Machine-learning estimates for real and hypothetical materials.

When a film of cubic Bi2Ru2O7 (111) on cubic RbCl (110), fit 4 is calculated with ML-r2SCAN+rVV10 (remark: this method failed a lab check), the work of separation is 0.55 J m-2.
When a film of orthorhombic Nb2C (100) on monoclinic TiS3 (101) is calculated with ML-r2SCAN+rVV10 (remark: this method failed a lab check), the work of separation is 3.52 J m-2.
We ran ML-r2SCAN+rVV10 on a film of cubic TiN (100) on orthorhombic Bi2S3 (100) (remark: this method failed a lab check) and found that its work of separation is 0.67 J m-2.
We ran ML-r2SCAN+rVV10 on a film of tetragonal InGaP2 (112) [zincblende (110)] on cubic AlSb (110) (remark: this method failed a lab check) and found that its work of separation is 1.03 J m-2.
When a film of monoclinic Ga2Se3 (010) on tetragonal AlInAs2 (100) [zincblende (110)] is calculated with ML-r2SCAN+rVV10 (remark: this method failed a lab check), the work of separation is 1.14 J m-2.
We ran ML-r2SCAN+rVV10 on P3221 SiO2(10-10) on I4/m Ba2CaWO6(112) (remark: this method failed a lab check) and found that its work of separation is 2.88 J m-2.
When a film of trigonal PtSe2 (0001) on rhombohedral Sr3V2O8 (0001) is calculated with ML-r2SCAN+rVV10 (remark: this method failed a lab check), the work of separation is 0.34 J m-2.
When a film of hexagonal Zr5Si3 (10-11) on cubic LiBr (100) is calculated with ML-r2SCAN+rVV10 (remark: this method failed a lab check), the work of separation is 0.71 J m-2.
When a film of TiSi2 (001) [Fddd] on cubic TaN (100) is calculated with ML-r2SCAN+rVV10 (remark: this method failed a lab check), the work of separation is 2.83 J m-2.
When a film of hexagonal BeO (10-10) on tetragonal BaMoO4 (001), fit 2 is calculated with ML-r2SCAN+rVV10 (remark: this method failed a lab check), the work of separation is 0.95 J m-2.
We ran ML-r2SCAN+rVV10 on a film of monoclinic ZnAs2 (100) on cubic GeTe (110) (remark: this method failed a lab check) and found that its work of separation is 0.55 J m-2.
We ran ML-r2SCAN+rVV10 on a film of rhombohedral Ga2O3 (01-12) on tetragonal Na2HgO2 (001) (remark: this method failed a lab check) and found that its work of separation is 0.93 J m-2.
When P-3m1 PtSe2(0001) on P63/mmc Ru(10-11), fit 2 is calculated with ML-r2SCAN+rVV10 (remark: this method failed a lab check), the work of separation is 2.14 J m-2.
We ran ML-r2SCAN+rVV10 on a film of cubic RbH (100) on hexagonal BeO (10-10) (remark: this method failed a lab check) and found that its work of separation is 0.70 J m-2.
We ran ML-r2SCAN+rVV10 on a film of hexagonal WSe2 (0001) on monoclinic LaVO4 (011) (remark: this method failed a lab check) and found that its work of separation is 0.31 J m-2.
When a film of rhombohedral Ba2NF (10-11) on tetragonal Mo2N (100) is calculated with ML-r2SCAN+rVV10 (remark: this method failed a lab check), the work of separation is 1.22 J m-2.
We ran ML-r2SCAN+rVV10 on P63/mmc V2AlC(0001) on Pm-3m NiAl(110) (remark: this method failed a lab check) and found that its work of separation is 4.51 J m-2.
When a film of cubic BaSnO3 (110) on hexagonal MoTe2 (0001) is calculated with ML-r2SCAN+rVV10 (remark: this method failed a lab check), the work of separation is 0.39 J m-2.
We ran ML-r2SCAN+rVV10 on a film of cubic Nb (100) on rhombohedral Sb (0001) (remark: this method failed a lab check) and found that its work of separation is 2.63 J m-2.
When Pm-3m TmAu(110) on Fm-3m PbS(100) is calculated with ML-r2SCAN+rVV10 (remark: this method failed a lab check), the work of separation is 1.56 J m-2.
We ran ML-r2SCAN+rVV10 on a film of tetragonal In (101) on InSe (0001) [P-6m2] (remark: this method failed a lab check) and found that its work of separation is 0.34 J m-2.
When a film of cubic BaMoO3 (110) on cubic ZrRh3 (110) is calculated with ML-r2SCAN+rVV10 (remark: this method failed a lab check), the work of separation is 2.64 J m-2.
When P63/mmc Mg(0001) on Fm-3m Sr(100) is calculated with ML-r2SCAN+rVV10 (remark: this method failed a lab check), the work of separation is 0.96 J m-2.
We ran ML-r2SCAN+rVV10 on a film of trigonal CdAs2O6 (10-12) on hexagonal WSe2 (0001) (remark: this method failed a lab check) and found that its work of separation is 0.35 J m-2.